Estimates, from a fitted model

For each compound: ML-estimated E_g [eV]; ML-estimated bulk modulus [GPa]; ML-estimated hardness H [GPa]; ML-estimated Debye temperature Θ_D [kelvin]; ML-estimated tensile modulus [GPa]
TlSb2Se4Br 1.30 23.4 0.65 149 28.4
Gd2CdO4 4.08 126 5.9 330 124
ordered Cs0.5K0.5Cl 8.18 17.1 0.148 176 21.8
Zn3Hg6GeTe11S6 1.11 34.8 1.26 167 39.8
C52H32N5.88Sb0.12 2.03 10.8 2.30 271 12.8
Er1.25In0.75O3 4.03 157 9.0 395 172
Na2Zn(ReSe3)2 1.25 29.9 1.71 179 37.6
CrOBr0.57I0.43 1.76 28.4 4.64 254 55
CsHgBS3 2.86 18.5 1.15 140 21.9
Li4H3BrS3 4.74 13.6 1.13 252 20.0
Al1.48Si1.52O4 5.78 103 15.2 680 166
Ba2Te2GeO2 1.57 37.9 2.79 187 44.7
cubic CsTm0.02Hg0.98Cl3 [No. 221] 2.74 32.5 0.72 169 31.9
Cs2Si(PSe3)2 2.12 13.8 1.11 136 18.0
Ga0.58Sb1.42Se0.006 0.49 43.9 3.05 235 70
NaIn0.75Tl0.25I4 2.56 10.9 0.59 105 12.9